Machine-learning estimates, not calculations

With ML-predicted r²SCAN+rVV10, we obtain for Gd2BiO2(001) on a VIr3(100) substrate a work of separation of 4.1 J/m2.

With ML-predicted r²SCAN+rVV10, we obtain for LaCu2(10-11) on a CoSn2(100) substrate a work of separation of 2 J/m2.

With ML-predicted r²SCAN+rVV10, we obtain for NiAl(110) on top of tugarinovite-type MoO2(−101) (remark: this method has passed no lab check, and failed one on pairs that react) a work of separation of 1.8 J/m2.

With ML-predicted r²SCAN+rVV10, we obtain for Ir2Si(010) on a PdSb2(110) substrate a work of separation of 2.7 J/m2.

Calculations on ZrMo2(111) on a RuAs2(010) substrate with ML-predicted r²SCAN+rVV10 (remark: this method failed a lab check: work of separation) yield a work of separation of 3.8 J/m2.

Calculations on La2O2Te(101) on a GaAs(111)A substrate with ML-predicted r²SCAN+rVV10 yield a work of separation of 0.9 J/m2.

Calculations on LiTaO3(11-20) on a rhombohedral LaAlO3(11-20) substrate with ML-predicted r²SCAN+rVV10 yield a work of separation of 3.4 J/m2.

Calculations on Li2Se(111) on an InTaO4(010) substrate with ML-predicted r²SCAN+rVV10 yield a work of separation of 0.8 J/m2.

Calculations on CuPd(110) on top of cubic perovskite-type KTaO3(110) with ML-predicted r²SCAN+rVV10 (remark: this method failed a lab check: a work of adhesion's change between two substrates) yield a work of separation of 0.9 J/m2.

Calculations on Y2BiO2(103) on a PdHg(110) substrate with ML-predicted r²SCAN+rVV10 yield a work of separation of 1.1 J/m2.

Calculations on PdTe(0001) on a Fe3Si(110) substrate with ML-predicted r²SCAN+rVV10 yield a work of separation of 2.5 J/m2.

Calculations on TiSi2(111) [Fddd] on a TiRe(111) substrate with ML-predicted r²SCAN+rVV10 yield a work of separation of 5.5 J/m2.